Crystal, Symmetry, Method, Static dielectric constant κ
C6H12O2N2, "P-1, triclinic", ML-r²SCAN and HSE06, 3.7
Ho2MgGeSe6, "Pca21, orthorhombic", ML-HSE, 14
BiSeI, "Pnma, orthorhombic", ML-r²SCAN and r²SCAN+rVV10, 34
TlAgTeF6, P3, ML-r²SCAN, 14
GdBS3, C2/c, "ML-r²SCAN, with HSE06's ε∞", 13
Sc2Al3In5Sb6As4, "P-1, triclinic", ML-r²SCAN and r²SCAN+rVV10, 19
InAl3SbAs3, "R3m, rhombohedral", ML-HSEsol, 11
PbZn4SiTeO10, "Pnma, orthorhombic", ML-r²SCANh, 17